Neural-network predictions for real and hypothetical materials:

## BiMn2S4 (space group No. 74)
ML-r²SCAN+rVV10 results
highest phonon frequency: 325 cm-1

## Na10CaZn4O10 (space group P21)
ML-r2SCAN results
highest phonon frequency: 593 cm-1